Estimated by a model fitted to DFT

[ML-r2SCAN+rVV10] cubic YPd3(100)/orthorhombic TlF(100) interface (remark: this method failed a lab check: work of separation): work per unit area to separate the interface into two free surfaces = 1.09 J m⁻²
[ML-r2SCAN+rVV10] cubic PdCu3(100)/body-centered cubic Mo(110) interface: work per unit area to separate the interface into two free surfaces = 4.15 J m⁻²
[ML-r2SCAN+rVV10] tetragonal SmSF(001)/tetragonal Ga2AsP(112) [zincblende (110)] interface: work per unit area to separate the interface into two free surfaces = 0.52 J m⁻²
[ML-r2SCAN+rVV10] Fm-3m GdSb(100) on Cmcm TaB(010): work per unit area to separate the interface into two free surfaces = 2.94 J m⁻²
[ML-r2SCAN+rVV10] ε-Ni3N(0001)/tetragonal Sn(110) interface: work per unit area to separate the interface into two free surfaces = 2.99 J m⁻²
[ML-r2SCAN+rVV10] tetragonal NbRu(110)/rhombohedral Sr3P2O8(0001) interface (remark: this method failed a lab check: work of separation): work per unit area to separate the interface into two free surfaces = 0.91 J m⁻²
[ML-r2SCAN+rVV10] Pm-3m ZrRh3(100) on P213 PtAl(110): work per unit area to separate the interface into two free surfaces = 3.93 J m⁻²
[ML-r2SCAN+rVV10] cubic LaSe(100)/tetragonal Ni3P(110) interface: work per unit area to separate the interface into two free surfaces = 2 J m⁻²
[ML-r2SCAN+rVV10] Fm-3m ZrB12(100) on Im-3m Ra(110): work per unit area to separate the interface into two free surfaces = 2.28 J m⁻²
[ML-r2SCAN+rVV10] tetragonal Pt2Si(101)/cubic Laves phase MgCu2(100) interface: work per unit area to separate the interface into two free surfaces = 2.83 J m⁻²
[ML-r2SCAN+rVV10] Pm-3m LaPb3(110) on P3121 Te(10-10) (remark: this method failed a lab check: work of separation): work per unit area to separate the interface into two free surfaces = 1.27 J m⁻²
[ML-r2SCAN+rVV10] RuSi(110)–Pb(111) interface (remark: this method has passed no lab check, and failed one on pairs that react): reversible work per unit area to separate the interface into two free surfaces = 1.52 J m⁻²
[ML-r2SCAN+rVV10] hexagonal Zr(10-10)/orthorhombic Si2N2O(110) interface (remark: this method failed a lab check: work of separation): work per unit area to separate the interface into two free surfaces = 3.14 J m⁻²
[ML-r2SCAN+rVV10] tetragonal Ti5Si4(001)/cubic BaSnO3(100) interface (remark: this method failed a lab check: work of separation): work per unit area to separate the interface into two free surfaces = 2.8 J m⁻²
[ML-r2SCAN+rVV10] cubic PrH2(110)/trigonal CaCd2As2(0001) interface (remark: this method failed a lab check: work of separation): work per unit area to separate the interface into two free surfaces = 1.15 J m⁻²
[ML-r2SCAN+rVV10] Y-terminated YB2(11−21)–Zn(0001) interface (remark: this method has passed no lab check, and failed one on pairs that react): reversible work per unit area to separate the interface into two free surfaces = 1.78 J m⁻²
[ML-r2SCAN+rVV10] orthorhombic perovskite SrNbO3(101)/tetragonal Rb2HgO2(001) interface (remark: this method failed a lab check: work of separation): work per unit area to separate the interface into two free surfaces = 3.17 J m⁻²
[ML-r2SCAN+rVV10] Pm-3m FeRh(111) on Cmcm TaB(010): work per unit area to separate the interface into two free surfaces = 4.72 J m⁻²
[ML-r2SCAN+rVV10] cubic Co2MnSi(110)/monoclinic TiS3(001) interface (remark: this method failed a lab check: work of separation): work per unit area to separate the interface into two free surfaces = 1.49 J m⁻²
[ML-r2SCAN+rVV10] Sr-terminated SrHfO3(101)–Mg(0001) interface (remark: this method failed a lab check: a work of adhesion's change between two substrates): reversible work per unit area to separate the interface into two free surfaces = 0.75 J m⁻²
[ML-r2SCAN+rVV10] cubic Ca(110)/orthorhombic SrHfO3(010) interface (remark: this method failed a lab check: work of separation): work per unit area to separate the interface into two free surfaces = 1.4 J m⁻²
[ML-r2SCAN+rVV10] Fm-3m NdSe(100) on P-3m1 MgI2(0001) (remark: this method failed a lab check: work of separation): work per unit area to separate the interface into two free surfaces = 0.31 J m⁻²
[ML-r2SCAN+rVV10] cubic LuS(100)/B1 NdS(100) interface: work per unit area to separate the interface into two free surfaces = 0.8 J m⁻²
[ML-r2SCAN+rVV10] rhombohedral Ge4As2Te7(0001)/half-Heusler ZrCoBi(110) interface: work per unit area to separate the interface into two free surfaces = 1.26 J m⁻²
[ML-r2SCAN+rVV10] tetragonal Hf5Te4(110)/monoclinic ZrTe3(001) interface: work per unit area to separate the interface into two free surfaces = 0.77 J m⁻²
[ML-r2SCAN+rVV10] P42/mnm FeF2(001) on P4/nmm AgLaOS(001): work per unit area to separate the interface into two free surfaces = 0.89 J m⁻²
[ML-r2SCAN+rVV10] olivine-type BeAl2O4(100)/hexagonal MoTe2(0001) interface: work per unit area to separate the interface into two free surfaces = 0.48 J m⁻²
[ML-r2SCAN+rVV10] cubic LaPt2(111)/rhombohedral Bi2Te2Se(0001) interface (remark: this method failed a lab check: work of separation): work per unit area to separate the interface into two free surfaces = 1.42 J m⁻²
[ML-r2SCAN+rVV10] hexagonal PbI2(0001)/cubic CsPbCl3(100) interface: work per unit area to separate the interface into two free surfaces = 0.22 J m⁻²
[ML-r2SCAN+rVV10] Ca(001) on BaO-ended BaZrO3(001) (cubic perovskite structure) (remark: this method failed a lab check: a work of adhesion's change between two substrates): reversible work per unit area to separate the interface into two free surfaces = 0.6 J m⁻²
[ML-r2SCAN+rVV10] Pd(111) on ZrSiO4(100) (zircon structure) (remark: this method failed a lab check: a work of adhesion's change between two substrates): reversible work per unit area to separate the interface into two free surfaces = 1 J m⁻²
[ML-r2SCAN+rVV10] H-phase Ti2AlN(0001)/orthorhombic ZrSi(010) interface: work per unit area to separate the interface into two free surfaces = 4.56 J m⁻²